Crystal  Symmetry  System  Theory  Remark  Result
amorphous Ta63S37 oxynitride with 10% N  -  -  ML-hybrid DFT (HSE06)  a learned potential made the glass  estimated E<sub>g</sub> including tail states 3.84 eV
a-Si<sub>0.8</sub>Ta<sub>0.2</sub>Al<sub>1.28</sub>N<sub>0.55</sub>/GaN gate stack  -  -  ML-r2SCAN with hybrid band edges  a learned potential made the glass; this method failed a lab check  conduction band offset (CBO, Si<sub>0.8</sub>Ta<sub>0.2</sub>Al<sub>1.28</sub>N<sub>0.55</sub> relative to GaN) 0.82 eV
BaCaAl<sub>4</sub> intermetallic  P-3m1, No. 164  (10-13) facet  ML-DFT (r2SCAN)  -  electron work function 2.90 eV
Mg<sub>2</sub>TeS<sub>4</sub>  Fdd2, No. 43  diffusion of interstitial sulfur, path: the easiest  ML-HSE06 on a learned potential's paths  -  migration energy 0.56 eV
ZnO(000-1) contacted by Sr  -  -  ML-DFT (r2SCAN)  -  interface energy per unit area -4.43 J/m^2
Mg2CdZnSe4  I-42m  (102) surface  ML-r2SCAN+rVV10  -  ionization potential (IP) 6.22 eV
Sc5OsZn4  P4/mmm  -  ML-DFT (r2SCAN)  -  plasma frequency 3.99 eV
Ti<sub>2</sub>MoIr intermetallic  P4/mmm, No. 123  (001) facet  ML-DFT (PBEsol)  -  electron work function 4.04 eV
CdS/InAs0.0625P0.9375 on InP(110)  -  -  ML-HSE06 + spin-orbit coupling  this method failed a lab check  valence band offset (CdS relative to InAs<sub>0.0625</sub>P<sub>0.9375</sub>) -0.97 eV
Na<sub>2</sub>LiCu<sub>9</sub>Bi<sub>2</sub>Sb<sub>4</sub>  C2/m, No. 12  (510) facet  ML-RPBE  -  RPBE ΔE<sub>ads</sub>(*H) -0.10 eV
non-crystalline Si<sub>19</sub>Sc<sub>15.5</sub>Sr<sub>5.2</sub>O<sub>48.3</sub>N<sub>12.1</sub>  -  -  ML-DFT (r2SCAN)  a learned potential made the glass  formation energy E<sub>f</sub> -2.88 eV per atom
Ir(001) on Ti-ended Ti2AlN(0001) (211 MAX structure)  -  -  ML-r2SCAN+rVV10  this method failed a lab check  work of separation W<sub>sep</sub> 6.59 J/m^2
titanium nitride (Ti<sub>7</sub>N<sub>8</sub>)  Fmm2, No. 42  -  ML-DFT (r2SCAN)  -  modulus of rigidity (G) 182 GPa
Te<sub>3</sub>O<sub>8</sub>(OH)<sub>2</sub>  P-1, No. 2  hydrogen vacancy hopping, ion charge: 1, path: the easiest  ML-r2SCAN on a learned potential's paths  -  migration energy 1.27 eV
YZr5Zn6  Immm  -  ML-DFT (r2SCAN)  -  bulk modulus B<sub>0</sub> 102 GPa
Ta2NbAl3Cu3O15  C2/c  -  ML-r2SCAN and HSE06  -  ε<sub>s</sub> 30.6
ThTe<sub>2</sub>Br<sub>2</sub> bilayer  -  -  ML-r2SCAN+rVV10  this method failed a lab check  ideal work of separation 0.229 J/m^2
hexagonal MoSe<sub>2</sub>(0001)/tetragonal AgInS<sub>2</sub>(110) heterostructure  -  -  ML-r2SCAN+rVV10 with HSE06 band edges  -  valence band offset (MoSe<sub>2</sub> relative to AgInS<sub>2</sub>) 0.78 eV
a-SiO<sub>2</sub> covered by Mg<sub>3</sub>Ir  -  -  ML-DFT (r2SCAN)  a learned potential made the glass; this method failed a lab check  effective work function 3.23 eV
bismuth nickel sulfide (Bi<sub>2</sub>Ni<sub>2</sub>S<sub>5</sub>)  Cmc2<sub>1</sub>, No. 36  neutral sulfur vacancy (V<sub>S</sub>), at the S-rich extreme  ML-DFT (r2SCAN)  -  formation energy 1.33 eV
C<sub>18</sub>H<sub>10</sub>Ca<sub>2</sub>CuO<sub>14</sub>  P-1, No. 2  -  ML-r2SCAN+rVV10  -  bulk modulus B<sub>0</sub> 32.7 GPa
LiDy<sub>2</sub>CrCd<sub>7</sub>Rh<sub>6</sub>  P6<sub>3</sub>/mmc, No. 194  (10-11) facet  ML-DFT (r2SCAN)  -  electron work function 3.87 eV
ML SnS<sub>2</sub>/Ag(100) interface  -  -  ML-r2SCAN+rVV10  -  unrelaxed work of separation W<sub>sep</sub> 0.94 J/m^2
3C-SiC(110) contacted by YGa<sub>6</sub>  -  -  ML-DFT (r2SCAN)  -  interface energy per unit area 1.67 J/m^2